These calculated values have been blurred a little, so none is exact.

According to approximate DFT (r2SCAN), the migration energy (Em) for three-dimensional transport for V(Ta)-mediated Ge(Ta) diffusion in tantalum carbide (TaC) (Fm-3m, No. 225, rock-salt) (remark: The lowest form has the vacancy as far from the guest as the definition allows, so they may repel, and be kept together only by the definition) equals 4.16 eV.
For a system consisting of an O-for-As substitution complexed with a C-for-As substitution in B3 aluminum arsenide, the approximate hybrid DFT (HSE06) pairing energy ((C(As)-O(As))²⁻ from C(As)⁻ + O(As)⁻, > 0 is attractive) is about -0.14 eV.
For Cu hopping between interstitial positions in SiGe (F-43m, No. 216, ordered zinc-blende, singly positive) (remark: The lowest form's or the saddle's largest moves, in the smaller cell and then in HSE06, add up to over 0.8 Å, so HSE06's value is less sure), the approximate DFT (r2SCAN) migration energy (Em) for three-dimensional transport is about 0.09 eV.
In the case of a Σ13(320) grain boundary in Rh with N for its tight atom, the energy of segregation per defect from approximate DFT (r2SCAN) is about 0.18 eV.
The approximate hybrid DFT (HSE06) data give the pairing energy (neutral defects, > 0 is attractive) for a Si-for-Hf substitution complexed with an In-for-Hf substitution in baddeleyite-type hafnium oxide as about 1.11 eV.
The approximate r2SCAN+rVV10 with HSE06 band edges data give the conduction band step from HfO2 to GaP for GaP (110)/HfO2 (010) (Pbca) as -0.5 eV.
The pairing energy (neutral defects, > 0 is attractive) obtained with approximate hybrid DFT (HSE06) for a Zn-for-Ga substitution complexed with a N-for-P substitution in zinc-blende gallium phosphide (F-43m, No. 216) is 0.83 eV.
Checked the approximate hybrid DFT (HSE06) change in the band discontinuities (Si0.75Ge0.25 minus silicon) for Sn_Ge or Sn_Si at the Si0.75Ge0.25/Si(001) interface (1.69×10¹⁴ cm⁻²) (remark: the alloy is an ordered stand-in) and got about 0.01 eV.
